Surrogate-model predictions for materials that may not exist.

Calculations on the (110) surface of Y3AuO6 [P2/m] (from the bulk band edges) with ML-HSE06 hybrid DFT yield a VBM depth below vacuum of 6.67 eV.
With ML-HSE06 hybrid DFT, we obtain for the (100) surface plane of C2H2Cl2N2PbS2 [P2_12_12_1] (from the bulk band edges) a VBM depth below vacuum of 6.88 eV.
Calculations on the (20-21) surface plane of Si2SnGeIBr [P6_3/mmc] (from the bulk band edges) with ML-HSE06 hybrid DFT yield a VBM depth below vacuum of 5.02 eV.
Calculations on the (001) surface of Li6Ga5O11 [P42mc] (from the bulk band edges) with ML-HSE06 hybrid DFT yield a VBM depth below vacuum of 6.69 eV.
With ML-HSE06 hybrid DFT, we obtain for the (011) surface of Ba(OH)Br [Pnma] (from the bulk band edges) a VBM depth below vacuum of 6.94 eV.
Calculations on the (11-20) surface plane of Al2Se3 [P6_1] (from the bulk band edges) with ML-HSE06 hybrid DFT yield a VBM depth below vacuum of 6.49 eV.
Calculations on the (001) surface of H6Si2O [P212121] (from the bulk band edges) with ML-HSE06 hybrid DFT yield a VBM depth below vacuum of 7.94 eV.
With ML-HSE06 hybrid DFT, we obtain for the (001) surface plane of ScVO4 [Cmcm] (from the bulk band edges) a VBM depth below vacuum of 7.49 eV.
With ML-HSE06 hybrid DFT, we obtain for the (0001) surface of Ba2Sr3CaCu6S9 [P3m1] (from the bulk band edges) a VBM depth below vacuum of 4.24 eV.
Calculations on the (100) surface of SrRuO4 [P21/c] (from the bulk band edges) with ML-r2SCAN meta-GGA yield a VBM depth below vacuum of 5.34 eV.
With ML-r2SCAN+U, we obtain for the (01-12) surface plane of SrMgMnGa2O7 [R-3] (from the bulk band edges) a VBM depth below vacuum of 6.49 eV.
Calculations on the (001) surface plane of CaSn2S5 [Pccn] (from the bulk band edges) with ML-HSE06 hybrid DFT yield a VBM depth below vacuum of 6.98 eV.
Calculations on the (100) surface of Ga4Cu20SeS3O12 [P21/c] (from the bulk band edges) with ML-HSE06 hybrid DFT yield a VBM depth below vacuum of 5.63 eV.
With ML-r2SCAN+rVV10, we obtain for the (10-11) surface plane of NaYCd2Te4 [P-3m1] (from the bulk band edges) a VBM depth below vacuum of 5.06 eV.
Calculations on the (010) surface plane of Nb2O5 [Pmmn] (from the bulk band edges) with ML-HSE06 hybrid DFT yield a VBM depth below vacuum of 8.30 eV.
With ML-r2SCAN+rVV10, we obtain for the (110) surface of Cs2PdBr4 [P4/mmm] (from the bulk band edges) a VBM depth below vacuum of 4.77 eV.
With ML-r2SCAN meta-GGA, we obtain for the (102) surface plane of NdBi2O4Cl [P4/mmm] (from the bulk band edges) (remark: 4f levels left out) a VBM depth below vacuum of 5.88 eV.
Calculations on the (001) surface of TiMn7S8O32 [P1] (from the bulk band edges) with ML-r2SCAN meta-GGA yield a VBM depth below vacuum of 6.57 eV.
Calculations on the (010) surface plane of CuTi2(PO4)2 [P-1] (from the bulk band edges) with ML-HSE06 hybrid DFT yield a VBM depth below vacuum of 6.07 eV.
With ML-HSE06 hybrid DFT, we obtain for the (10-10) surface plane of WSeS [P6_3mc] (from the bulk band edges) a VBM depth below vacuum of 5.18 eV.
Calculations on the (010) surface of Ge6Te2SO3 [Pmc21] (from the bulk band edges) with ML-r2SCAN+rVV10 yield a VBM depth below vacuum of 4.65 eV.
With ML-HSE06 hybrid DFT, we obtain for the (01-12) surface plane of NiTiO3 [R-3] (from the bulk band edges) a VBM depth below vacuum of 7.13 eV.
With ML-HSE06 hybrid DFT, we obtain for the (110) surface plane of YIrF7 [P2_1/c] (from the bulk band edges) a VBM depth below vacuum of 8.96 eV.
With ML-r2SCAN meta-GGA, we obtain for the (201) surface plane of GeV2O7 [Pa-3] (from the bulk band edges) a VBM depth below vacuum of 9.57 eV.